Predictions of a model fitted to DFT for materials that may not exist (not calculations)

formula	space group	system	functional	formation energy E_f [eV]
ZrO2	P-3m1	neutral O vacancy, O-rich	ML-r2SCAN+rVV10	6.48
Ga5P3Se3	Pmm2, No. 25	V(Ga)⁰, in the gallium-rich limit	ML-r²SCAN	2.85
Rb3NaO	Pm-3m	neutral Rb vacancy, Rb-rich	ML-r2SCAN+rVV10	0.73
MnCoGa2	R-3m, No. 166	V(Mn)⁰, in the manganese-rich limit	ML-r²SCAN	0.14